Estimates, from a fitted model

# ML-estimated highest phonon frequency [cm⁻¹]; ML-estimated volume per atom [Å³]; ML-estimated bulk modulus B [GPa]
NbPO is 599 13.23 216
tetragonal AsDyS$_4$ (I4$_1$/acd) is 442 23.3 46.4
CuSr$_2$Si$_3$ is 403 22.9 64
RbPdC2 is 2178 24.2 33.2
BaB2 is 826 18.37 65
CoLiS$_2$ is 424 15.66 66
NiFeO$_3$ is 623 9.67 193
Li2Cu(MoO4)2 is 928 11.67 68
SnI$_2$N$_2$ is 1238 29.9 15.4
InPTeS$_2$ is 500 25.9 25.1
Ni$_6$Ce$_4$I$_3$O$_{21}$ is 763 13.17 96
PbNb$_2$Sr$_3$O$_9$ is 819 14.54 113
LiBr$_{0.3}$Cl$_{0.7}$ is 228 18.38 32.0
In$_6$Si$_4$Se$_3$O$_{26}$ is 1076 12.90 85
NiC2N3 is 2390 11.17 59
MgLaSbO is 404 22.6 66
strontium dysprosium nickel oxide (SrDy2NiO5) is 761 13.05 142
Ge8BiB3 is 581 17.82 90
Te$_{1.8}$Se$_{4.2}$Cl$_2$O$_{11}$ is 818 16.70 28.5
MoSnO$_4$ is 772 11.63 200
orthorhombic MgH$_3$BrO$_5$ (Pbca) is 2478 11.20 27.7
PdTl$_2$Cl$_6$ is 357 26.5 17.9
ScCoSr$_2$SO$_3$ is 639 15.62 92
triclinic Si$_3$H$_9$O (P$\bar{1}$) is 2685 12.85 7.7